Machine-learning estimates.

YGeO₂ in I4mm, No. 107, neutral Va_{O} center, O-rich conditions by ML-r2SCAN -> formation energy 5.0 eV
Ba₃As₆O₆N₈ in P3̄, No. 147, neutral Va_{Ba} center, Ba-rich conditions by ML-r2SCAN -> formation energy 9.3 eV
LaYGaH₂ in P6₃/mmc, No. 194, neutral Va_{La} center, La-rich conditions by ML-r2SCAN -> formation energy 3.3 eV
Sr₃Al₂Si₃O₁₂ in Ia3̄d, No. 230, neutral Va_{O} center, O-rich conditions by ML-r2SCAN+U -> formation energy 6.6 eV
K₄HfSe₄ in P4₂/nmc, No. 137, neutral Va_{Se} center, Se-rich conditions by ML-r2SCAN+rVV10 -> formation energy 4.6 eV
VNb₅C₆ in C2/m, No. 12, neutral Va_{C} center, C-rich conditions by ML-r2SCAN -> formation energy 0.1 eV
Ca₃Pr₄O₉ in R3, No. 146, neutral Va_{O} center, O-rich conditions by ML-r2SCAN -> formation energy 6.5 eV
Ca₂Au₂Sn₃ in C2/m, No. 12, neutral Va_{Au} center, Au-rich conditions by ML-r2SCAN -> formation energy 1.1 eV
Y₂FeGe₂ in C2/m, No. 12, neutral Va_{Fe} center, Fe-rich conditions by ML-r2SCAN -> formation energy 0.6 eV
BaMgSe₂ in Cmcm, No. 63, neutral Va_{Se} center, Se-rich conditions by ML-r2SCANh -> formation energy 4.3 eV
Sc7Ni44Ge7S8 in Pm, neutral Ni vacancy, Ni-rich by ML-r2SCAN+rVV10 -> formation energy 0.0 eV
Mg₃ZrO₅ in Cmcm, No. 63, neutral Va_{O} center, O-rich conditions by ML-r2SCAN -> formation energy 6.7 eV
Cu2As2O7 in C2/c, neutral As vacancy, As-rich by ML-r2SCAN -> formation energy 7.2 eV
Sc₆Si in C2/m, No. 12, neutral Va_{Si} center, Si-rich conditions by ML-r2SCAN -> formation energy 3.0 eV
Cs₆Cu₃Mo₂O₁₂ in Pm, No. 6, neutral Va_{O} center, O-rich conditions by ML-r2SCAN+U -> formation energy 1.5 eV
LaWO₃ in R3̄, No. 148, neutral Va_{W} center, W-rich conditions by ML-r2SCAN -> formation energy 0.5 eV
YPa₃N₆ in Ia3̄, No. 206, neutral Va_{N} center, N-rich conditions by ML-r2SCAN -> formation energy 3.3 eV
FeIrO4 in P2/c, neutral O vacancy, O-rich by ML-r2SCAN+U -> formation energy 2.7 eV
In₄Zn₃Se in I4̄2m, No. 121, neutral Va_{In} center, In-rich conditions by ML-r2SCAN+rVV10 -> formation energy 0.5 eV
Ca₃CuSe₄ in P4̄3m, No. 215, neutral Va_{Cu} center, Cu-rich conditions by ML-r2SCAN+rVV10 -> formation energy 1.3 eV
CuInZrSe₂S in Cmcm, No. 63, neutral Va_{In} center, In-rich conditions by ML-r2SCAN -> formation energy 0.4 eV
AgZnAsS₃ in Cc, No. 9, neutral Va_{Ag} center, Ag-rich conditions by ML-r2SCAN -> formation energy 1.2 eV
V₄GaC₂As in P6̄m2, No. 187, neutral Va_{C} center, C-rich conditions by ML-r2SCAN -> formation energy 1.8 eV
LaPdGe in Pnma, No. 62, neutral Va_{Pd} center, Pd-rich conditions by ML-r2SCAN -> formation energy 1.9 eV
MnCo2B in P21/c, neutral Mn vacancy, Mn-rich by ML-r2SCAN -> formation energy 1.9 eV
Mg3Tc2Ge23 in P-43m, neutral Ge vacancy, Ge-rich by ML-r2SCAN -> formation energy 1.3 eV
Mn₇Cu₄Te₃Se₆S₄ in P2₁/m, No. 11, neutral Va_{S} center, S-rich conditions by ML-r2SCAN+rVV10 -> formation energy 2.1 eV
GaVO₂ in R3̄m, No. 166, neutral Va_{O} center, O-rich conditions by ML-r2SCAN -> formation energy 4.9 eV
Sr₅Ir₃O₁₂ in P6̄2m, No. 189, neutral Va_{Ir} center, Ir-rich conditions by ML-r2SCAN -> formation energy 4.2 eV
Sc₃Zr₄Ti in Pmm2, No. 25, neutral Va_{Ti} center, Ti-rich conditions by ML-r2SCAN -> formation energy 1.8 eV
Mg₂Mn₅InB₂ in Cmcm, No. 63, neutral Va_{In} center, In-rich conditions by ML-r2SCAN -> formation energy 1.7 eV
ThRhPd₂ in P6₃/mmc, No. 194, neutral Va_{Rh} center, Rh-rich conditions by ML-r2SCAN -> formation energy 1.1 eV